Estimated by a model fitted to DFT

monoclinic HfO2, sodium in place of one hafnium atom paired with substitutional titanium on the hafnium sublattice by ML-estimated HSE06 (remark: shallow levels aren't counted) -> transition level above valence band (-1/-3) 1.69 eV
romarchite (SnO), In substituting for Sn adjacent to the Sr_Sn substitutional defect by ML-HSE06 -> pair binding energy (In_Sn(-1) + Sr_Sn(0) + h⁺ → In_Sn–Sr_Sn(0)) 0.09 eV